Note: every value here is a machine-learned estimate of the named method's result; none was calculated or measured. Some random noise has been added.

Checked the ML-r2SCAN relaxed work of separation (impurity left on the energetically preferred surface) for Cu3Au(111)/tetragonal zirconia-type ZrO2(101) with 3.7e14 atoms/cm² of C between film and substrate (remark: not checked against measurements) and got about 0.9 J/m².
For corundum-type In2O3(01-12) coated with Cu(111), with N at a coverage of 1/4 ML at the boundary (remark: this method failed a lab check: a work of adhesion's change between two substrates), the separation energy per unit area (after relaxation, impurity kept on the side that minimizes the energy) at the ML-r2SCAN+rVV10 level of theory is about 1.2 J/m2.
If you need the film-substrate work of separation (including relaxation, with the impurity remaining on the surface where it is more stable) for a film of Zn(0001) on V-ended V3Si(111) (A15 structure) with an amount of H equivalent to 1/2 ML at the interface (remark: not checked against measurements), ML-r2SCAN gives about 1.71 J/m2.
Checked the ML-r2SCAN+rVV10 work of separation after relaxation for the Ca(111)/N-ended ε-Fe2N-type Ta2N(11-21) interface with C impurities at 2.0e14 cm⁻² (remark: this method has passed no lab check, and failed one on pairs that react) and got 1.49 J/m².
We report the ML-r2SCAN relaxed work of separation for HfO2(210) (polar orthorhombic hafnia structure) coated with Ag(001), with an amount of O equivalent to 0.29 ML at the boundary (remark: not checked against measurements) as about 1.3 J/m2.
Note on an interface holding F impurities at 1.2e15 cm⁻² between Co(0001) and tetragonal zirconia-type ZrO2(001) (remark: this method failed a lab check: a work of adhesion's change between two substrates): separation energy per unit area (after relaxation, impurity kept on the side that minimizes the energy) with ML-r2SCAN+rVV10 is 0.54 J/m2.
Checked the ML-r2SCAN+rVV10 relaxed separation energy per unit area for the interface between Pb(001) and C40-type TaSi2(10-11) containing 2.7 atoms/nm² of N (remark: this method has passed no lab check, and failed one on pairs that react) and got about 1.1 J/m².
We report the ML-r2SCAN film-substrate work of separation (including relaxation, with the impurity remaining on the surface where it is more stable) for Tl(0001) on polar orthorhombic hafnia-type HfO2(210) with a sheet density of 3.5e14 C atoms per cm² trapped beneath the film (remark: not checked against measurements) as 0.5 J/m².
With exchange and correlation described by ML-r2SCAN, the relaxed work of separation (cost per unit area of detaching the film, with the impurity on the more favourable face) for Au(111) deposited over F at a dose of 6.3e14 cm^-2 on O-ended delafossite-type PdCoO2(0001) (remark: not checked against measurements) is about 0.2 J/m2.
For a system consisting of Ba(110)/TiN(110) (rock salt structure) with C at a dose of 1.1e15 cm^-2 between film and substrate (remark: this method has passed no lab check, and failed one on pairs that react), the ML-r2SCAN+rVV10 relaxed work of separation (impurity left on the energetically preferred surface) is about 1.6 J/m².
According to ML-r2SCAN, the relaxed film-substrate work of separation for a film of Rh(001) on lithium niobate-type LiNbO3(11-20) with 13.5 atoms/nm² of F at the interface (remark: not checked against measurements) equals 0.16 J/m².
For the Ru(0001)/fluorite-type SrF2(110) interface with 7.5 atoms of Si per square nanometre (remark: not checked against measurements), the work of separation (relaxed, with the impurity staying on whichever surface gives the lower energy) expected from ML-r2SCAN is 0.3 J/m2.
Next is Ni(111) bonded to N-ended Ta2N(-12-11) (ε-Fe2N structure) with 1.3e15 atoms/cm² of Cl in between (remark: this method has passed no lab check, and failed one on pairs that react), where ML-r2SCAN+rVV10 puts the relaxed work of adhesion at about 1.28 J/m2.
